Estimates, from a fitted model

# ML-estimated band gap [eV]; ML-estimated bulk modulus [gigapascals]
Si0.95Ge0.05O2: 8.18 44
Ta1.6Nb0.4O5: 3.83 150
NiLu2SO6: 3.47 120
TiCs2Cl3F3: 3.28 15
AgCs1.9Rb0.1I3: 3.70 12
Te0.98Se0.02: 0.35 19
TaCoSr2O6: 2.12 170
BiSeI0.25Br0.75: 1.39 25
Mn0.13Pb0.87Te: 0.43 39
Cd3DyCsS5: 2.66 40
Mn0.5Zn0.5SiN2: 3.78 200
CrBa2AsS5: 1.49 39
MgHfAg2Te4: 1.44 31
La2HgS4: 2.26 64
Ge0.2Te0.23Pb0.77Se0.8: 0.38 39
Y0.08Sb0.92RuS: 0.77 130
BaSr2Ga0.85Ag0.15O4F: 3.34 90
YNSb2O8: 3.35 90
CdLuRbTe3: 1.78 21
KCrS2O6: 3.03 33
CdGa2Se3.2Te0.8: 2.18 40
GaSb0.4As0.6: 0.80 67
Si0.05Ge0.95As0.15: 0.72 64
Tb1.99Eu0.01O2S: 4.46 120